Neural-network predictions for materials that may not exist

CuAlSnGeAs4 (space group I-4), As_Al–Al_As double antisite, charge: 0; ML-r2SCAN+rVV10; energy to exchange two nearby atoms 2.03 eV
ZnxCd1−xTe (x = 0.0625)/HgxMg1−xTe (x = 0.6875) heterostructure (substrate: Cd0.8125Mg0.1875Te(001)); ML-HSE06 + SOC (remark: this method failed a lab check); electron barrier from the first layer into the second -0.57 eV
CoRh2Pd2 (space group P-3m1); ML-r²SCAN; plasma frequency 6.07 eV
TlBiS2 (space group R-3m); ML-HSE06 with spin-orbit coupling where it matters, averaged at 300 K, over all directions; mean hole mass in HSE06 0.221 mₑ
K3Si2P2(10-17) surface (space group R-3m); ML-r2SCAN+rVV10; work function 2.46 eV
Sc7V8MoO32 (space group C2); ML-r2SCAN+U (remark: without LO-TO splitting); top optical phonon 915 cm⁻¹
LaAc(AsO4)2(100) surface (space group I-4m2), from the bulk band edges; ML-HSE06; ionization potential 8.50 eV
glassy germanium hafnium lead tellurium oxide (Hf/(Ge+Hf+Pb+Te) = 0.34, Pb/(Ge+Hf+Pb+Te) = 0.05, Te/(Ge+Hf+Pb+Te) = 0.03); ML-r2SCAN+rVV10 (remark: a learned potential made the glass); Young's modulus 75 GPa
OsOBr (2L); ML-r2SCAN+rVV10 (remark: this method failed a lab check); work of separation 0.291 J/m²
Na2KFeF6 (space group Fm-3m); ML-r2SCAN+U; hole mass 11.4 m_e
KxAg1−xSbO3 (x = 0.5)/Sr0.5Pb0.5Zr0.5Ti0.5O3 heterostructure (substrate: SrHf0.25Ti0.75O3(001)); an ML model of a dielectric-dependent hybrid + SOC (remark: this method failed a lab check); electron barrier from the first layer into the second 2.79 eV
Nb4O5(100) [P42/nmc]/AlSb(110) [F-43m] junction; ML-r2SCAN+rVV10 (remark: this method failed a lab check); work of separation 2.05 J/m²
Ca4La6Zr3Ni3Se22 (space group P-31m), interstitial selenium (Se_i) diffusion, path: the easiest; ML-HSE06 on a learned potential's paths; migration barrier 0.80 eV
glassy Te-As-Se-P (20 at.% As, 9 at.% Se and 9 at.% P, balance Te); ML-r2SCAN with HSE06's shift (remark: a learned potential made the glass; this method failed a lab check); estimated Tauc gap 0.64 eV
CuAl5Se8 (space group F-43m); ML-r2SCAN+rVV10 (remark: without LO-TO splitting); top optical phonon 385 cm⁻¹
Ag8Ga7SbO16 (space group P1); ML-HSE06, on the structure from r2SCAN; electronic permittivity in HSE06 4.33
Na21Nb6Ge2O31 (space group C2/c), fluorine substituting for oxygen (F_O), in the growth environment that most promotes this defect; ML-r2SCAN with HSE06 band edges (remark: further charges may be stable); formation energy with Fermi level in mid gap 0.28 eV
BeDy2O5 (space group Cmcm); ML-r2SCAN+U; bulk modulus 140 GPa
BaAgP(10-10) [P63/mmc]/Cu3TaSe4(100) [P-43m]; ML-r2SCAN+rVV10 with HSE06 band edges; valence offset (film less substrate) 1.77 eV
Ni2ZrF8 (space group C2/m); ML-r2SCAN+U; mean electron mass 13.5 electron masses
HfLu2Co9 (space group R-3m); ML-r²SCAN; energy of formation -0.16 eV per atom
Ag2InSe2Te (space group Cc); ML-r²SCAN; bulk modulus 47.3 GPa
MgAl2Ge2 (space group I4/mmm); ML-r²SCAN; shear modulus 18.8 GPa
KPbB5O9 (space group P21/c); ML-HSE06; estimated band gap 6.00 eV